{"compound": "Y2SiS5", "space_group": "Cmc2_1", "method": "ML-r²SCAN", "remark": "without LO-TO splitting", "top optical phonon [cm-1]": 583}
{"compound": "Hf2PSe2", "space_group": "R-3m", "method": "ML-vdW-DF-cx", "estimated band gap [eV]": 0.00}
{"compound": "tetragonal CdZnTe2(112) [zincblende (110)] deposited on trigonal Ge2As2Te5(0001)", "method": "ML-r²SCAN+rVV10 with HSE06 band edges", "valence offset (film less substrate) [eV]": -0.37}
{"compound": "cubic Na2O(111) deposited on rhombohedral SrZrN2(10-14)", "method": "ML-r²SCAN+rVV10 with HSE06 band edges", "valence offset (film less substrate) [eV]": -1.97}
{"compound": "TiV/a-HfO2 interface", "method": "ML-r²SCAN", "remark": "a learned potential made the glass; this method failed a lab check", "effective work function [eV]": 3.62}
{"compound": "Ta3Zr/a-Al2O3 interface, interfacial oxygen 4.5 nm⁻²", "method": "ML-r²SCAN", "remark": "a learned potential made the glass", "unrelaxed work of separation [J/m²]": 2.63}
{"compound": "Pu2Pt3Si", "space_group": "P6_3/mmc", "method": "ML-r²SCAN", "phonon-limited resistivity at 300 K [μΩ cm]": 87}
{"compound": "amorphous Ti36S32Nb18Te14 oxide", "method": "ML-r²SCAN+rVV10", "remark": "a learned potential made the glass", "density [g/cm³]": 3.89}
{"compound": "interface between HfSi and AlGaN2(10-10)", "method": "ML-r²SCAN with HSE06 band edges", "remark": "this method failed a lab check", "electron barrier [eV]": 1.53}
{"compound": "MgCr2Ag2Ru2Pt", "space_group": "Cmmm", "method": "ML-r²SCAN", "bulk modulus [GPa]": 141}
{"compound": "Sc4Sn3O12", "space_group": "P-1", "system": "V_{O}^0 defect, O-rich", "method": "ML-r²SCAN", "defect formation energy [eV]": 4.20}
{"compound": "Au(001)/Ca-ended CaTiO3(010)", "method": "ML-r²SCAN+rVV10 with HSE06 band edges", "electron barrier [eV]": 1.90}